Calculated results with some random noise added

Compound  Symmetry  System  Method  Remark  Result
4H-SiC  P63mc  O_i interstitial beside substitutional Cl on the C sublattice  approximate HSE06  -  equilibrium binding energy at the valence band's top 0.02 eV
β-Ga2O3  -  Be_Ga-V_Ga complex  approximate HSE06  Be_Ga–v_Ga(-4) may not be converged; Be_Ga–v_Ga can rearrange into a lower defect  transition level above valence band (-3/-4) 2.45 eV